tin (101)–1L-SnS₂ interface | ML-r²SCAN+rVV10 with HSE06 band edges (remark: this method failed a lab check) | Schottky barrier height for electrons 0.19 eV
cobalt (0001)–1L-SnSe₂ interface | ML-r²SCAN+rVV10 with HSE06 band edges (remark: this method failed a lab check) | Schottky barrier height for electrons 0.12 eV
nickel (100)–1L-BiOI interface | ML-r²SCAN+rVV10 with HSE06 band edges (remark: this method failed a lab check) | Schottky barrier height for electrons -0.52 eV
lead (110)–1L-ZrNCl interface | ML-r²SCAN+rVV10 with HSE06 band edges (remark: this method failed a lab check) | Schottky barrier height for electrons 0.13 eV